# Learned estimates of DFT results for possibly hypothetical materials (not first-principles results)

crystal  symmetry  system  functional  remark  result
triclinic niobium trisulfide (NbS3)  #2  N at the S position, at the defect's most favorable μ limit  ML-r2SCAN+rVV10 with HSE06 band edges  further charges may be stable  formation energy with Fermi level in mid gap 2.0 eV
tetragonal Ba4Hf3O10  #139  K at the Ba position, at the defect's most favorable μ limit  ML-r2SCAN with HSE06 band edges  further charges may be stable  formation energy with Fermi level in mid gap -0.8 eV
trigonal selenium (Se)  #152  substitutional N, at the defect's most favorable μ limit  ML-r2SCAN+rVV10 with HSE06 band edges  further charges may be stable  formation energy with Fermi level in mid gap 3.4 eV
monoclinic AlNbO3  #8  Au interstitial  an ML model of the study of a defect (r2SCAN, against HSE06's band edges)  further charges may be stable  defect's formation energy in mid-gap, under the growth that favours it 6.2 eV
cubic Sr3Al2Pb3O12  #230  vacant Sr site, at the defect's most favorable μ limit  ML-r2SCAN with HSE06 band edges  further charges may be stable  formation energy with Fermi level in mid gap 3.5 eV
BaMo2O7  P21  Er on Ba's site  an ML model of the study of a defect (r2SCAN, against HSE06's band edges)  further charges may be stable  defect's formation energy in mid-gap, under the growth that favours it 0.7 eV
orthorhombic Rb3LuP2  #72  H interstitial  an ML model of the study of a defect (r2SCAN+rVV10, against HSE06's band edges)  further charges may be stable  defect's formation energy in mid-gap, under the growth that favours it 0.8 eV
orthorhombic BaSi2O2N2  #60  F at the O position, at the defect's most favorable μ limit  ML-r2SCAN with HSE06 band edges  further charges may be stable  formation energy with Fermi level in mid gap 0.0 eV
orthorhombic Sr4Fe4O11  #58  Cu at the Fe position, at the defect's most favorable μ limit  ML-r2SCAN with HSE06 band edges  further charges may be stable  formation energy with Fermi level in mid gap 0.7 eV
monoclinic KNaMnInSb4P  #11  vacant P site, at the defect's most favorable μ limit  ML-r2SCAN with HSE06 band edges  further charges may be stable  formation energy with Fermi level in mid gap 1.2 eV
monoclinic Li2V4O11  #5  vanadium-on-O antisite defect, at the defect's most favorable μ limit  ML-r2SCAN with HSE06 band edges  further charges may be stable  formation energy with Fermi level in mid gap 0.4 eV
orthorhombic magnesium orthovanadate (Mg3V2O8)  #64  Si at the vanadium position  an ML model of the study of a defect (r2SCAN, against HSE06's band edges)  further charges may be stable  defect's formation energy in mid-gap, under the growth that favours it 0.9 eV